{"formula": "Co2ZnGe2(0001) slab", "sg": "P-3m1", "xc": "an ML model of the study of adsorption in HSE06+D4 (starting from r2SCAN's structures)", "energy change on chlorine adsorption using the HSE06 hybrid functional with Grimme's D4 dispersion [eV]": -0.89}
{"formula": "Hf2PtN(001) slab", "sg": "Pmma", "xc": "an ML model of the study of adsorption in HSE06 (starting from r2SCAN's structures)", "DFT-HSE06 adsorption energy of atomic fluorine [eV]": -1.44}
{"formula": "Nd3InO(110) slab", "sg": "Pm-3m", "xc": "ML-RPBE", "RPBE-calculated nitrogen adsorption energy ΔE_N* [eV]": -1.41}
{"formula": "ordered Mg0.625Zn0.375O(001) slab", "sg": "I4/mmm", "xc": "ML-RPBE", "RPBE-calculated nitrogen adsorption energy ΔE_N* [eV]": 2.90}
{"formula": "PuVB4", "sg": "P6/mmm", "case": "(10-12) surface", "xc": "ML-DFT (r2SCAN)", "H adsorption energy (r2SCAN) [eV]": -1.12}
{"formula": "MgRu2Ni", "sg": "Cmcm", "case": "(010) surface", "xc": "an ML model of the study of adsorption in HSE06+D4 (starting from r2SCAN's structures)", "E_ads of OH (HSE06+D4) [eV]": -1.26}
{"formula": "Sc2CuIn3(132) slab", "sg": "Pmm2", "xc": "an ML model of the study of adsorption in HSE06 (starting from r2SCAN's structures)", "DFT-HSE06 adsorption energy of atomic hydrogen [eV]": -0.66}
{"formula": "Sc5Ge4(100) slab", "sg": "Cmce", "xc": "ML-RPBE", "RPBE-calculated nitrogen adsorption energy ΔE_N* [eV]": -1.17}
{"formula": "Ta3Rh8Ga", "sg": "P3m1", "case": "(01-12) surface", "xc": "ML-BEEF-vdW, on RPBE's structures", "adsorption energy ΔE_H calculated with the BEEF-vdW functional [eV]": -0.60}
{"formula": "Cu3MgS4(110) slab", "sg": "I-42m", "xc": "ML-DFT (r2SCAN)", "r²SCAN adsorption energy of CO [eV]": -0.80}
{"formula": "CuMnS4(010) slab", "sg": "P21/c", "xc": "ML-DFT (r2SCAN)", "H adsorption energy (r2SCAN) [eV]": 0.15}
{"formula": "MoCuP2", "sg": "P63/mmc", "case": "(10-13) surface", "xc": "an ML model of the study of adsorption in HSE06+D4 (starting from r2SCAN's structures)", "energy change on oxygen adsorption using the HSE06 hybrid functional with Grimme's D4 dispersion [eV]": -0.51}
{"formula": "BiRhSbO6", "sg": "P-31c", "case": "(0001) surface", "xc": "ML-DFT (r2SCAN)", "r²SCAN adsorption energy of CO [eV]": -0.55}
{"formula": "Hf2Si4AgAu(0001) slab", "sg": "R3m", "xc": "ML-RPBE", "CO adsorption energy (RPBE) [eV]": -0.37}
{"formula": "LiNb2O5(023) slab", "sg": "Cmcm", "xc": "an ML model of the study of adsorption in HSE06 (starting from r2SCAN's structures)", "DFT-HSE06 adsorption energy of atomic oxygen [eV]": -0.69}
{"formula": "Ti4TeZnGa10(101) slab", "sg": "P4/mmm", "xc": "ML-RPBE", "RPBE-calculated hydrogen adsorption energy ΔE_H* [eV]": -0.08}
{"formula": "NiGaMg(110) slab", "sg": "F-43m", "xc": "an ML model of the study of adsorption in HSE06 (starting from r2SCAN's structures)", "DFT-HSE06 adsorption energy of atomic hydrogen [eV]": -0.60}
{"formula": "SrTiTl7InFe2(001) slab", "sg": "P4mm", "xc": "ML-RPBE", "RPBE-calculated hydrogen adsorption energy ΔE_H* [eV]": 0.15}
{"formula": "Ti2RuO6(001) slab", "sg": "Pmma", "xc": "ML-RPBE", "RPBE-calculated chlorine adsorption energy ΔE_Cl* [eV]": 0.91}
{"formula": "rhodium ditelluride (RhTe2)", "sg": "P-3m1", "case": "(01-13) surface plane", "xc": "ML-RPBE", "RPBE-calculated nitrogen adsorption energy ΔE_N* [eV]": 2.22}
{"formula": "Ni12Au2HgSn5(010) slab", "sg": "Fmm2", "xc": "ML-RPBE", "RPBE-calculated hydrogen adsorption energy ΔE_H* [eV]": -0.02}
{"formula": "Cs2NbSeBr5(116) slab", "sg": "I4mm", "xc": "ML-RPBE", "RPBE-calculated nitrogen adsorption energy ΔE_N* [eV]": 2.16}
{"formula": "CaSc4Ni5(102) slab", "sg": "P4/mmm", "xc": "ML-DFT (r2SCAN)", "r²SCAN adsorption energy of CO [eV]": -2.43}
{"formula": "URu7Na2(11-2) slab", "sg": "C2/m", "xc": "an ML model of the study of adsorption in HSE06 (starting from r2SCAN's structures)", "DFT-HSE06 adsorption energy of atomic hydrogen [eV]": -0.77}